Calculated results with some random noise added

With approximate hybrid DFT (HSE06), we obtain for aluminum-site hafnium paired with oxygen-site nitrogen (HfAl–NO) in rhombohedral lanthanum aluminium oxide [R3̄c, no. 167] a binding energy (positive if they attract) (Hf_Al(+1) + N_O(+1) → Hf_Al–N_O(+2)) of 0.15 eV.